Q: What does ML-r²SCAN give for Ag2 Hg1 Se3 Si1 Te1 (space group Cm)?
A: The αV/3 at 300 K is 8 ×10⁻⁶ K⁻¹.

Q: What does ML-r2SCAN, quasi-harmonic to first order give for Cr2 Er3 Ge2 Re4 Si4 (space group P4/nmm)?
A: The mean linear thermal expansion coefficient at 300 K from r2SCAN is 8 ×10⁻⁶ K⁻¹.

Q: What does ML-r2SCAN, quasi-harmonic to first order give for Nb3 Pd1 (space group Pm-3n)?
A: The mean linear thermal expansion coefficient at 300 K from r2SCAN is 7 ×10⁻⁶ K⁻¹.

Task: estimate the ML-r2SCAN, quasi-harmonic to first order result for SrYScO4 (space group Pnma).
Answer: mean linear thermal expansion coefficient at 300 K from r2SCAN 10 ×10⁻⁶ K⁻¹

Task: estimate the ML-r2SCAN, quasi-harmonic to first order result for C1 Mo3 Ta3 (space group Fd-3m).
Answer: mean linear thermal expansion coefficient at 300 K from r2SCAN 5 ×10⁻⁶ K⁻¹

Task: estimate the ML-r2SCAN, quasi-harmonic to first order result for B1 Ir2 (space group Pnnm).
Answer: mean linear thermal expansion coefficient at 300 K from r2SCAN 7 ×10⁻⁶ K⁻¹

Q: What does ML-r2SCAN, quasi-harmonic to first order give for B2 Ti1 V2 (space group P4/mbm)?
A: The mean linear thermal expansion coefficient at 300 K from r2SCAN is 6 ×10⁻⁶ K⁻¹.

Q: What does ML-r2SCAN, quasi-harmonic to first order give for Pd4As3Ge (space group R3)?
A: The mean linear thermal expansion coefficient at 300 K from r2SCAN is 13 ×10⁻⁶ K⁻¹.

Task: estimate the ML-r²SCAN result for MgZrTi3S8 (space group R-3m).
Answer: αV/3 at 300 K 13 ×10⁻⁶ K⁻¹

Q: What does ML-r2SCAN, quasi-harmonic to first order give for Be8SiSn7O24 (space group Cmme)?
A: The mean linear thermal expansion coefficient at 300 K from r2SCAN is 4 ×10⁻⁶ K⁻¹.

Q: What does ML-r²SCAN give for Zr2Sc2TiSi2Ge3 (space group P4/mbm)?
A: The αV/3 at 300 K is 10 ×10⁻⁶ K⁻¹.

Q: What does ML-r2SCAN, quasi-harmonic to first order give for Cr1 N14 Na1 Nb9 Zr3 (space group P-4)?
A: The mean linear thermal expansion coefficient at 300 K from r2SCAN is 6 ×10⁻⁶ K⁻¹.